According to ML-r2SCAN+rVV10, CsFr2CaH5 (space group Immm) has an estimated band gap of 2.72 eV.

According to ML-r2SCAN+D4, AsPSe3 (010) (space group P21/c) has a VBM depth below vacuum of 5.63 eV.